Estimates, from a fitted model

Each compound, then its ML-estimated bulk modulus [GPa]
CaCu<sub>3</sub>Zr<sub>4</sub>Se<sub>12</sub> 66
K<sub>6</sub>CdCl<sub>8</sub> 18.2
Si<sub>2</sub>O 66
Fe<sub>4</sub>Cu<sub>2</sub>Rh<sub>2</sub>O<sub>11</sub> 173
Ca7V2Si2O16 96
Hf<sub>2</sub>AlN 180
CeAl0.79Ni4.21 138
KAl0.4Cr0.6Si2O6 81
VFe<sub>8</sub> 152
ScTi 73
GdTl<sub>4</sub>Cr<sub>15</sub>Se<sub>24</sub>S<sub>2</sub> 56
SrCeSiMoO7 94
Pd<sub>0.679</sub>Pt<sub>0.291</sub>S<sub>2</sub> 46.7
La<sub>2</sub>Co<sub>3.75</sub>Rh<sub>1.25</sub>B<sub>4</sub> 158
Sr<sub>6</sub>N<sub>5</sub> 56
RuN 304